# Machine-learning estimates for real and hypothetical materials

Within ML-r2SCAN, trigonal ordered Hf0.5Ti1.5SnC [P3m1] is found to have a resistivity–mean free path product along the best axis of 11.1 ×10⁻¹⁶ Ω m².

Within ML-r2SCAN, tetragonal Ge2Rh2Zr [I4/mmm] is found to have a resistivity–mean free path product along the best axis of 9.4 ×10⁻¹⁶ Ω m².

Within ML-r2SCAN, tetragonal Au3Ga4La2Pd [P-4m2] is found to have a resistivity–mean free path product along the best axis of 11.2 ×10⁻¹⁶ Ω m².

monoclinic Ag3La3Mg6YZn2 [Pm] was studied in ML-r2SCAN, where its resistivity–mean free path product along the best axis equals 15.3 ×10⁻¹⁶ Ω m².

tetragonal Co6PtTe [P4/mmm] was studied in ML-r2SCAN, where its resistivity–mean free path product along the best axis equals 10.0 ×10⁻¹⁶ Ω m².

Within ML-r2SCAN, tetragonal Cu2Hf3Ru5 [P4/mbm] is found to have a resistivity–mean free path product along the best axis of 8.9 ×10⁻¹⁶ Ω m².

Zr3Ni4Si4 [Immm] was studied in ML-r2SCAN, where its resistivity–mean free path product along the best axis equals 39.1 ×10⁻¹⁶ Ω m².

Within ML-r2SCAN, trigonal Cu3NiSi2Sr2 [P3m1] is found to have a resistivity–mean free path product along the best axis of 11.2 ×10⁻¹⁶ Ω m².